formula; space group; method; result
(11-2) Y3Cu4Ga2 surface; C2/m, No. 12; ML-DFT (r2SCAN); vacuum work function 3.57 eV
ScGe contact on InP (001); -; ML-DFT (r2SCAN); interfacial energy per unit area (γ_int) -0.31 J/m2